# Values estimated by a neural network for possibly hypothetical materials

Task: estimate the ML-r2SCAN with HSE06 band edges result for GdB2 on InGaP2(110) (remark: this method failed a lab check; 4f levels left out).
Answer: n-type Schottky barrier 0.74 eV

Q: What does ML-r2SCAN and HSE06 give for Ca4AlNiS8 [#7]?
A: The optical dielectric constant is 5.72.

Q: What does ML-r2SCAN, quasi-harmonic to first order give for KMn4As3 [P4/mmm]?
A: The direction-averaged linear expansion coefficient αL(300 K) computed with the r2SCAN functional is 18.6 ×10⁻⁶ K⁻¹.

Q: What does ML-DFT-HSE06 give for NiMoO4 [P2/c]?
A: The estimated band gap is 3.27 eV.